Rough figures, taken from calculations and perturbed at random.

Q: What is the approximate r2SCAN donor level (+/0) above Ev for P on Ge's site next to Y on Ge's site in α-quartz GeO2 (P3121)? A: about 0.4 eV.
Question: For the Cu_{Zn}-N_{O} associate in B4 ZnO, what is the acceptor ionization energy (0/-) in approximate HSE06? Answer: 1.5 eV.
Question: For the Se_{Si}-Cl_{i} associate in diamond cubic Si, what is the donor level (+/0) above Ev in approximate HSE06? Answer: 1.3 eV.
With the approximate PBE0 functional, the donor level (+/0) above Ev for the La_{Hf}-Y_{Hf} associate in ferroelectric orthorhombic HfO2 (remark: the host may rearrange around La_Hf–Y_Hf(+1)) works out to 0.75 eV.
The approximate HSE06 value of the acceptor ionization energy (0/-) for the Ge_{Si}-Ti_{Si} associate in 4H-SiC is about 2.87 eV.
Q: What is the approximate HSE06 double donor level (2+/+) above Ev for the Ag_{Zn}-Si_{Zn} associate in wurtzite ZnO (P63mc, #186)? A: about 0.49 eV.
Evaluating the donor level (+/0) above Ev for the Mn_{Ga}-S_{N} associate in wurtzite GaN with approximate r2SCAN gives about 0.73 eV.
Method: approximate PBE0; property: transition level (0/2-) above Ev; structure: the Mg_{Sc}-Si_{Sc} associate in cubic Sc2O3; value: 5.83 eV.
The approximate r2SCAN data give the donor level (+/0) above Ev for S on N's site next to Y on Al's site in wurtzite AlN (P63mc) as about 4.52 eV.
What does approximate HSE06 give for the donor level (+/0) above Ev of the v_{Al} defect in rhombohedral LaAlO3 (R-3c, #167) (remark: the host may rearrange around v_Al(+1))? 0.77 eV.
The approximate HSE06 data give the double donor level (2+/+) above Ev for Ti on Hf's site next to interstitial Li in monoclinic HfO2 (P21/c) as 0.0 eV.
Property: donor level (+/0) above Ev; system: the La_{Hf}-Ti_{Hf} associate in ordered Hf0.5Zr0.5O2 (Pc, #7, ordered mixed crystal) (remark: the host may rearrange around La_Hf–Ti_Hf(+1)); approximate PBE0 value: 0.24 eV.
For the B_{C}-v_{C} associate in beta-SiC, we find the approximate r2SCAN acceptor ionization energy (0/-) to be 1.56 eV.
The transition level (3-/4-) above Ev that approximate HSE06 assigns to the Ta_{Hf}-Y_{Zr} associate in ordered Hf0.5Zr0.5O2 (Pc, #7, ordered mixed crystal) (remark: some electrons of Ta_Hf–Y_Zr(-3) may be the host's own; some electrons of Ta_Hf–Y_Zr(-4) may be the host's own) is 5.26 eV.
With the approximate r2SCAN functional, the double acceptor level (-/2-) above Ev for Si on Al's site next to Ti on Al's site in alpha-Al2O3 (R-3c) works out to 7.10 eV.
Here the acceptor ionization energy (0/-) for the B_{N}-B_{N} associate in h-BN (P63/mmc, #194) is given by approximate HSE06 as about 3.87 eV.
Note on the S_{O}-v_{Zn} associate in wurtzite ZnO (remark: S_O–v_Zn can rearrange into a lower defect): transition level (0/2-) above Ev with approximate PBE0 is about 2.15 eV.
